Machine-learning estimates for real and hypothetical materials (not simulated directly).

Task: estimate the ML model of a dielectric-dependent hybrid+SOC result for the β-Ga₀.₅Al₁.₅O₃/β-Ga₁.₂₅Al₀.₇₅O₃ heterojunction, strained to β-Al₀.₅Ga₁.₅O₃ (010) (remark: this method failed a lab check).
Answer: hole barrier from the first layer into the second -0.2 eV

Task: estimate the ML model of a dielectric-dependent hybrid+SOC result for the LaSc₀.₂₅Al₀.₇₅O₃/Ba₀.₅Sr₀.₅Hf₀.₂₅Ti₀.₇₅O₃ heterojunction, strained to NdGaO₃ (001) (remark: this method failed a lab check).
Answer: hole barrier from the first layer into the second 0.0 eV

Q: What does an ML model of a dielectric-dependent hybrid+SOC give for the YScO₃/PbTi₀.₅Hf₀.₅O₃ heterojunction, strained to YScO₃ (001) (remark: this method failed a lab check)?
A: The hole barrier from the first layer into the second is -1.0 eV.

Task: estimate the ML model of a dielectric-dependent hybrid+SOC result for the Ba₀.₅Ca₀.₅Hf₀.₂₅Sn₀.₇₅O₃/Sr₀.₅Ba₀.₅TiO₃ heterojunction, strained to Ba₀.₅Pb₀.₅TiO₃ (001) (remark: this method failed a lab check).
Answer: hole barrier from the first layer into the second -1.0 eV